1. Ga$_{8}$SbP$_{7}$ (space group F-43m, #216), phosphorus–antimony anti-site defect pair, charge: 0: ML-r2SCAN total energy change on exchanging the positions of two nearby atoms -0.37 eV
2. Ta$_{2}$Ni in contact with ZnO(000-1): ML-r2SCAN interfacial energy γ -1.81 J m-2
3. β-In0.25Ga1.75O3/β-Al1.5In0.5O3 on β-AlIn0.25Ga0.75O3(010): an ML model of a dielectric-dependent hybrid with spin–orbit coupling (remark: this method failed a lab check) conduction-band offset (β-Al$_{1.5}$In$_{0.5}$O$_{3}$ minus β-In$_{0.25}$Ga$_{1.75}$O$_{3}$) 1.07 eV
4. melt-quenched amorphous 26.6Y$_{2}$O$_{3}$·43.4TiO$_{2}$·13.3Al$_{2}$O$_{3}$·16.8ZnO: ML-r2SCAN+rVV10 (remark: a learned potential made the glass) E 120 GPa
5. amorphous Pr0.8Be0.2O0.85N0.37 on monolayer MoS2: ML-r2SCAN with hybrid band edges (remark: a learned potential made the glass; this method failed a lab check; 4f levels left out) conduction-edge offset (Pr$_{0.8}$Be$_{0.2}$O$_{0.85}$N$_{0.37}$ relative to MoS$_{2}$) 2.37 eV
6. FeCo$_{2}$Si in contact with Si(110), with interfacial Pt: ML-r2SCAN with HSE06 band edges (remark: this method failed a lab check) electron injection barrier 0.65 eV
7. (WF$_{2}$)$_{8}$(AsF$_{5}$)(IF$_{5}$)$_{7}$ (space group I4, #79), (001) surface: ML-r2SCAN+rVV10 surface energy per unit area 0.12 J m-2
8. K2NaAlO3 (space group C2/m): ML-HSE06 predicted E$_{g}$ 4.62 eV
9. CuCl$_{2}$ (space group P4$_{2}$/mnm, #136): ML-r2SCAN and HSE06 static ε$_{r}$ 7.3
10. Mo$_{4}$Si (space group R32, #155): ML-r2SCAN resistivity ρ at 300 K 35.8 μΩ cm
11. Pt$_{3}$NiBe$_{4}$ (space group Im-3m, #229): ML-r2SCAN modulus of rigidity (G) 80 GPa
12. Li$_{9}$P$_{3}$Se$_{8}$S$_{4}$ (space group Pmc2$_{1}$, #26), (110) surface: ML-r2SCAN ionisation energy 5.68 eV